Machine-learning estimates, not calculations

polar orthorhombic HfO2 [Pca21], Be_Hf-S_O complex
functional: ML-HSE06
remark: shallow levels aren't counted
+4/+2 thermodynamic level (from VBM): 1.83 eV

3C-SiC, single Ge atom replacing Si adjacent to one O atom in place of a host C atom
functional: surrogate HSE06
remark: shallow levels aren't counted
(+1/0) level measured from the valence band maximum: 2.15 eV

wurtzite GaN [P63mc], Ag on Ga's site next to a vacancy of N
functional: ML-estimated HSE06
pair binding energy for a Fermi level at mid-gap: 2.43 eV

ZB InP, nearest-neighbor pair of sulfur replacing a phosphorus atom and arsenic in place of one indium atom
functional: surrogate HSE06
pair binding energy at total charge +1: 0.71 eV